{"compound": "IrRe on top of a-Al2O3", "method": "ML-r2SCAN", "remark": "a learned potential made the glass", "work of separation W_sep without relaxation [J/m²]": 1.8}
{"compound": "Ba2Ni4CuSi4", "space_group": "C2/m", "method": "ML-r2SCAN", "unscreened plasma frequency [eV]": 3.2}
{"compound": "Nb3Ru4Zn", "space_group": "I4/mmm", "method": "ML-r2SCAN", "unscreened plasma frequency [eV]": 3.2}
{"compound": "NbAs (103) contact on ZnGeN2 (010)", "method": "ML-r2SCAN+rVV10 with HSE06 band edges", "remark": "this method failed a lab check", "electron barrier height [eV]": 1.1}
{"compound": "ZnSe (110)/AuBr (001) interface", "method": "ML-r2SCAN+rVV10 with HSE06 band edges", "valence-band edge of the film above that of the substrate [eV]": -0.4}
{"compound": "Ca2SbScS5", "space_group": "Cmc21", "method": "ML-r2SCAN+rVV10", "hole effective mass [m₀]": 0.6}
{"compound": "AlGe2LiNi3Te", "space_group": "P-3m1", "method": "ML-r2SCAN+rVV10", "compression modulus [GPa]": 66}
{"compound": "amorphous SiO2/HfO2 with an oxide layer of 75% Ce and 25% Ge", "method": "ML-r2SCAN", "remark": "a learned potential made the glass; this method failed a lab check; the HfO2 is largely crystalline", "Vth shift [V]": -0.47}